Rough figures, taken from calculations and perturbed at random

compound & space group & system & functional & remark & result \\
\hline
β-Si3N4 & P63/m & C on N's site next to Hf on Si's site & approximate HSE06 hybrid DFT & - & E$_b$ for Fermi energy at mid-gap (isolated defects minus complex) -0.43 eV \\
alpha-quartz germanium dioxide & - & H in an interstitial position paired with an O monovacancy & approximate HSE06 hybrid DFT & v_O–H_i(+3) may not be converged & E$_b$ for V$_\text{O}$ (q = +2) + H$_\text{i}$ (q = +1) ⇌ (V$_\text{O}$–H$_\text{i}$) (q = +3) (isolated defects minus complex) -1.09 eV \\
hexagonal boron nitride & No. 194 & migration of the Sn interstitial, +2 charge state & approximate r2SCAN meta-GGA & - & energy barrier for migration within the (0 0 1) plane 0.12 eV \\
rhombohedral lithium tantalate & No. 161 & migration of the Sb interstitial, +3 charge state & approximate r2SCAN meta-GGA & - & energy barrier for migration within the (0 0 1) plane 4.64 eV \\